# ML estimates (not simulated directly)

With ML-r2SCAN+rVV10, we obtain for cubic ScN(100)/cubic GaAs(110) (remark: this method failed a lab check) a W_sep of 0.53 J m-2. With ML-r2SCAN+rVV10, we obtain for fcc Pt(110)/orthorhombic Sr₃As₄(110) (remark: this method failed a lab check) a W_sep of 2.83 J m-2. Calculations on cubic LuPd(110)/orthorhombic BaPd(010) with ML-r2SCAN+rVV10 (remark: this method failed a lab check) yield a W_sep of 1.29 J m-2. Calculations on rhombohedral Ga₂O₃(0001)/tetragonal ZnP₂(001) with ML-r2SCAN+rVV10 (remark: this method failed a lab check) yield a W_sep of 1.09 J m-2. Calculations on orthorhombic RbO(011)/monoclinic Sb₂AsS₂(201̄) with ML-r2SCAN+rVV10 (remark: this method failed a lab check) yield a W_sep of 0.35 J m-2. Calculations on Pnma NiSi(001) on P4/mmm Sr2Nb5O9(001) with ML-r2SCAN+rVV10 (remark: this method failed a lab check) yield a W_sep of 1.74 J m-2. With ML-r2SCAN+rVV10, we obtain for hexagonal Pr(0001)/Y₂GaO₂(001) (I4/mmm) (remark: this method failed a lab check) a W_sep of 2.45 J m-2. With ML-r2SCAN+rVV10, we obtain for trigonal Ni₂In₃(011̄1)/orthorhombic MgSiN₂(010) (remark: this method failed a lab check) a W_sep of 1.34 J m-2. With ML-r2SCAN+rVV10, we obtain for tetragonal MnAl(001)/C49 ZrSi₂(010) (remark: this method failed a lab check) a W_sep of 4.16 J m-2. Calculations on tetragonal PtS(101)/orthorhombic HfGeTe₄(010) with ML-r2SCAN+rVV10 (remark: this method failed a lab check) yield a W_sep of 0.51 J m-2. Calculations on hexagonal BeO(101̄0)/cubic SrTe(100) with ML-r2SCAN+rVV10 (remark: this method failed a lab check) yield a W_sep of 0.54 J m-2. Calculations on orthorhombic YSi(001)/rhombohedral Al₄C₃(0001) with ML-r2SCAN+rVV10 (remark: this method failed a lab check) yield a W_sep of 0.99 J m-2. Calculations on trigonal Ta₂C(011̄1)/orthorhombic SrN₆(011) with ML-r2SCAN+rVV10 (remark: this method failed a lab check) yield a W_sep of 1.90 J m-2. With ML-r2SCAN+rVV10, we obtain for P4/nmm BiOBr(001) on P212121 As2O5(110) (remark: this method failed a lab check) a W_sep of 0.25 J m-2. With ML-r2SCAN+rVV10, we obtain for rhombohedral RbTbSe₂(101̄4)/half-Heusler LiAlSi(110) (remark: this method failed a lab check) a W_sep of 0.65 J m-2. Calculations on P-3m1 Ba3MgNb2O9(0001) on I-42d ZnSiAs2(110) with ML-r2SCAN+rVV10 (remark: this method failed a lab check) yield a W_sep of 0.53 J m-2.